Estimates, from a fitted model

# ML-estimated bulk modulus [GPa]; ML-estimated Debye temperature [kelvins]
Ga₇Ru₃ is 150 414
Ba0.83Fe0.17O (Fm-3m) is 77 270
Al₀.₉Ga₀.₁PO₄ is 34 483
Ni₆C₅ is 210 487
Mg(BCl₄)₂ is 11 194
Ti₄As₂O (Fd3̄m, cubic) is 150 383
Tm₂Ru₂O₆.₃S₀.₇ (Fd3̄m, cubic) is 180 395
Er₂Si₄P₆C (P2₁/c, monoclinic) is 74 412
NdNi₄In is 130 300
Cs₃HoCl₆ is 16 148
Re₂O is 340 408
Hf₃GeC₂ is 200 445
Cs₄TiO₄ is 28 163
FeBrF is 36 230
Na2Al3PtPb6 is 47 157
Ta₀.₅₄BW₀.₄₆ is 340 540